Estimates only: a machine-learned model predicted what each named method would give, and no value below is a calculation or measurement. Some random noise has been added.

Based on ML-predicted HSE06 hybrid DFT, the binding energy (positive if they attract) (between neutral defects) for Ni on Al's site next to Sr on La's site in rhombohedral LaAlO3 (R-3c) is estimated at 0.57 eV.
Checked the ML-predicted r2SCAN meta-GGA relaxed interfacial work of separation for a film of CuZn(110) on Zr-terminated 211 MAX-type Zr₂SnC(0001) with 1.3e15 atoms/cm² of B at the interface (remark: not checked against measurements) and got about 3.6 J/m2.
The complex binding energy (energy released on pairing) for neutral defects that ML-predicted HSE06 hybrid DFT assigns to Sb on Se's site next to interstitial Cu in 2H-WSe2 (P63/mmc) is 1.6 eV.
According to ML-predicted r2SCAN meta-GGA, the interfacial segregation energy (energy at the preferred interface site, taking the semiconductor interior as zero) for Ge at a site normally held by Si in the interfacial region of TiPt₃/Si(001) (remark: an idealized interface) equals 0.0 eV.
The ML-predicted r²SCAN+rVV10 functional places the work of separation for an interface holding P impurities at 1.1e15 cm⁻² between Fe(110) and rutile-type ZnF₂(110) (remark: this method failed a lab check: a work of adhesion's change between two substrates) at 0.4 J/m2.
This section concerns C on a host lattice site at the junction of TiSi₂ and Ge(111) (remark: an idealized interface), whose bulk-to-interface segregation energy in ML-predicted r2SCAN meta-GGA is -2.1 eV.
In the case of single-layer MoSe₂ containing substitutional Ru on the Mo site and Ge at a site normally held by Mo as nearest neighbours, the pair binding strength (energy by which the neutral pair lies below its separate neutral constituents) from ML-predicted HSE06 hybrid DFT is 1.2 eV.
If you need the work of separation after relaxation for the Re(0001)/tungsten carbide-type MoC(10-10) junction incorporating 12.2 atoms of F per square nanometre (remark: this method has passed no lab check, and failed one on pairs that react), ML-predicted r²SCAN+rVV10 gives 0.39 J/m2.
We consider the Au(001)/FeSi-type CoSi(110) junction incorporating an amount of F equivalent to 0.90 ML (remark: this method has passed no lab check, and failed one on pairs that react), for which the ML-predicted r²SCAN+rVV10 impurity-modified work of separation is 0.4 J/m2.
Density functional theory with ML-predicted r²SCAN+rVV10 puts the relaxed adhesion energy (work per area to split the interface, minimized over which surface keeps the impurity) for anti-CdI2-type Nb₂C(01-11) coated with Ir(001), with 0.50 ML of O at the boundary (remark: this method has passed no lab check, and failed one on pairs that react) at 1.4 J/m2.
For a system consisting of the TiRh₃ (relaxed from COD 1537861)/Si(001) interface with a single Mg atom replacing Si (remark: an idealized interface), the ML-predicted r2SCAN meta-GGA energy of segregation (dopant at the optimal interface site minus dopant in the semiconductor) is about -3.5 eV.
When Pd on La's site next to interstitial S in hexagonal La2O3 (P-3m1) is treated with ML-predicted HSE06 hybrid DFT, the E_bind (neutral pair from neutral constituents, energy released on pairing) is 2.10 eV.
Going by ML-predicted HSE06 hybrid DFT, the binding energy (neutral pair relative to its separate neutral parts, positive if bound) for C on the Se sublattice as a nearest neighbour of the Ta adatom in single-layer WSe₂ should be about 1.6 eV.
Based on ML-predicted HSE06 hybrid DFT, the binding energy (neutral defects, > 0 is attractive) for Hf on Si's site next to interstitial Al in zinc-blende SiGe (F-43m, an ordered alloy) is estimated at 2.81 eV.
Question: For the La-Ag pair (La<sub>Si</sub>–Ag<sub>Zr</sub>) in zircon (ZrSiO<sub>4</sub>), what is the binding energy (neutral pair from neutral constituents, positive if bound) in ML-predicted HSE06 hybrid DFT? Answer: 1.5 eV.
Turning to the YSb/Ge(001) heterointerface hosting interstitial Sc (remark: an idealized interface), the ML-predicted r2SCAN meta-GGA segregation energy (negative when the best interface site is more stable than a site inside the semiconductor) amounts to -1.83 eV.
The ML-predicted r2SCAN meta-GGA value of the best-site segregation energy for substitutional Bi at the interface that Si(110) forms with RhO₂ (remark: an idealized interface) is about -2.1 eV.
